# Approximate values from a learned model for possibly hypothetical materials

| compound | symmetry | case | theory | remark | result |
|---|---|---|---|---|---|
| (0001) La₃Re₅O₂₂ surface | P622 | - | ML-r2SCAN | - | ionisation energy 8.48 eV |
| orthorhombic SrZrO₃(001) grown on tetragonal MnF₂(100) | - | - | ML-r2SCAN+rVV10 | this method failed a lab check | work of separation 1.64 J/m² |
| CeZnSbO | P4/nmm | - | ML-r2SCAN | - | estimated band gap 0.00 eV |
| stack of two Bi₂Te₃ monolayers | - | - | ML-r2SCAN+rVV10 | this method failed a lab check | work of separation 0.301 J/m² |
| Cr2SeSIBr | Pmmn | (110) surface | ML-r2SCAN+rVV10 | - | ionisation energy 5.81 eV |
| amorphous Si–Sb–Te–Se (10 at.% Si, 6 at.% Sb, 65 at.% Te and 19 at.% Se) | - | - | ML-r2SCAN+rVV10 | a learned potential made the glass | Young's modulus E 17.5 GPa |
| ZnRuO₄ | P2/c | migration of the Zn interstitial, ion charge: 2, path: the easiest | ML-r2SCAN on a learned potential's paths | - | migration barrier 0.49 eV |
| PtP2Se6 | C2 | - | ML-r2SCAN+rVV10 | - | hole effective mass 1.09 mₑ |
| (201̄) Cd₂Sr(BO₃)₂ surface | C2/c | - | ML-r2SCAN | - | E_surf 0.65 J/m² |
| YOF | P21/c | Tm on Y's site, in the growth that favours it most | ML-r2SCAN with HSE06 band edges | further charges may be stable | defect formation energy at mid-gap 0.14 eV |
| 1L-MoSe₂ supported on CoSi₂(110) | - | - | ML-r2SCAN+rVV10 | - | work of separation without relaxation 0.66 J/m² |
| ZrZnIn₄Sn₂ | P4/mmm | - | ML-r2SCAN+rVV10 | - | E_form -0.07 eV/atom |
| GaAs/Al0.5625Ga0.4375As on In0.375Al0.625As(001) | - | - | ML-HSE06 + spin-orbit coupling | this method failed a lab check | CBM of Al₀.₅₆₂₅Ga₀.₄₃₇₅As relative to GaAs 0.46 eV |
| Cs₅Tc₂S₄Cl₉ | Immm | Cs vacancy, in the growth limit that most favours this defect | ML-r2SCAN+rVV10 with HSE06 band edges | further charges may be stable | defect formation energy at mid-gap 0.59 eV |
| Mg₅Ti₈Nb₁₂Ir₂₅ | P4/mmm | - | ML-r2SCAN | - | estimated band gap 0.00 eV |
| (213̄0) TiTaAlN surface | P6̄m2 | - | ML-r2SCAN | - | E_surf 2.16 J/m² |
| amorphous Ga–Si–Se (21 at.% Ga, 13 at.% Si and 66 at.% Se) | - | - | ML-r2SCAN+rVV10 | a learned potential made the glass | density 4.08 g cm⁻³ |
| amorphous Nb–Si–Sb–Te (20 at.% Nb, 17 at.% Si, 7 at.% Sb and 56 at.% Te) | - | - | ML-r2SCAN | a learned potential made the glass | total dielectric constant (electronic + ionic) 18.0 |
| amorphous Si54Ca46 oxynitride with 15% N | - | - | ML-r2SCAN with HSE06's shift | a learned potential made the glass; this method failed a lab check | estimated Tauc optical gap 5.54 eV |
| SnGe₂O₆ | P321 | N replacing O | ML-HSE06 | further charges may be stable | donor level (+1/0) above Ev 1.09 eV |
| Sn(100) on SrF2(111) (fluorite structure) | - | - | ML-r2SCAN+rVV10 with HSE06 band edges | - | Schottky barrier to the conduction band 3.61 eV |
| Ba₇Ti₆CdO₂₀ | I4/mmm | - | ML-r2SCAN | without LO-TO splitting | highest optical phonon frequency at Γ 752 1/cm |
| Ag₂MgZnF₈ | P2/m | - | ML-r2SCAN | - | hole effective mass 6.7 mₑ |
| Pt₂Ge/Si(110) interface | - | - | ML-r2SCAN with HSE06 band edges | this method failed a lab check | Schottky barrier to the conduction band 0.69 eV |